A fitted model's guesses for possibly hypothetical materials (not first-principles results):

cubic Al3HoPb2O8 (Pn-3m, cubic)
functional: ML-r2SCAN
mean phonon frequency: 377 cm-1

La3YNd4O12 (Pm)
functional: ML-r2SCAN
mean phonon frequency: 269 cm-1

Yb(OH)2F (P21/m)
functional: ML-r2SCAN+rVV10
mean phonon frequency: 761 cm-1

monoclinic MoSrTeO6 (C2, monoclinic)
functional: ML-r2SCAN+U
mean phonon frequency: 346 cm-1

orthorhombic NbO2I (Cmcm, orthorhombic)
functional: ML-r2SCAN+rVV10
mean phonon frequency: 302 cm-1

monoclinic SnZnSbAs (Cc, monoclinic)
functional: ML-r2SCAN+rVV10
mean phonon frequency: 142 cm-1

rhombohedral AlSi4C4N (R3m, rhombohedral)
functional: ML-r2SCAN
mean phonon frequency: 593 cm-1

trigonal Rh2Ba4O9 (P-3m1, trigonal)
functional: ML-r2SCAN
mean phonon frequency: 267 cm-1